ML-r²SCAN predicts that Zr4CoNi (I422) (remark: probably metallic, and in good metals electrons carry most of the heat) has a minimum lattice thermal conductivity of 0.646 W/(m K).

ML-r²SCAN predicts that SnB3O5(OH) (Pna21, No. 33) has a minimum lattice thermal conductivity of 1.28 W/(m K).

ML-r²SCAN predicts that BaGaO(BO3) (Pccn, No. 56) has a minimum lattice thermal conductivity of 0.826 W/(m K).

ML-r²SCAN gives SrLaAuZn2 (Cmmm) (remark: probably metallic, and in good metals electrons carry most of the heat) a minimum lattice thermal conductivity of 0.384 W/(m K).

ML-r²SCAN predicts that NbNi4B6 (Cmmm) (remark: probably metallic, and in good metals electrons carry most of the heat) has a minimum lattice thermal conductivity of 2.21 W/(m K).

ML-r²SCAN predicts that Ca2La6BeGa3Au6 (C222) (remark: probably metallic, and in good metals electrons carry most of the heat) has a minimum lattice thermal conductivity of 0.400 W/(m K).

ML-r²SCAN predicts that SrCo2SiSb (Cmme, No. 67) (remark: probably metallic, and in good metals electrons carry most of the heat) has a minimum lattice thermal conductivity of 0.808 W/(m K).

ML-r²SCAN gives Mn2NiGe2 (manganese nickel germanide) (Pmma, No. 51) (remark: probably metallic, and in good metals electrons carry most of the heat) a minimum lattice thermal conductivity of 1.04 W/(m K).